Estimates for ideal, clean interfaces

Formula, Method, Remark, Result
FeB (110)/NiB (110), estimated r2SCAN+rVV10, -, separation work 4.33 J/m2
Fm-3m Ac(111) on P4mm BaTiO3(100), estimated r2SCAN+rVV10, this method failed a lab check: work of separation, separation work 2.34 J/m2
ScRh3 (110)/MoN (10-10), estimated r2SCAN+rVV10, -, separation work 3.74 J/m2
BaMoO3 (100)/WC (10-10), estimated r2SCAN+rVV10, -, separation work 3.16 J/m2
Ir2Si (001)/CuCl (100), estimated r2SCAN+rVV10, this method failed a lab check: work of separation, separation work 1.35 J/m2
interface between TiAl (101) and YF3 (111), estimated r2SCAN+rVV10, this method failed a lab check: a work of adhesion's change between two substrates, ideal work of separation (W_sep) 0.76 J/m2
Im-3m Na(110) on P63/mmc La(0001), estimated r2SCAN+rVV10, -, separation work 0.88 J/m2
Pmmn CrSBr(001) on Fm-3m AgBr(100), estimated r2SCAN+rVV10, -, separation work 0.25 J/m2